# Learned estimates of DFT results for real and hypothetical materials

Y3Al2Ni3 in P63/mcm
functional: ML-r2SCAN meta-GGA
spin polarisation at Fermi level: 1 %

La4Y12Sc4Co in Pm-3m, No. 221
functional: ML-r2SCAN meta-GGA
spin polarisation at Fermi level: -1 %

LaScMo in P4/nmm, No. 129
functional: ML-r2SCAN meta-GGA
spin polarisation at Fermi level: 2 %

Ti4MoB3 in P4/mmm, No. 123
functional: ML-r2SCAN meta-GGA
spin polarisation at Fermi level: 3 %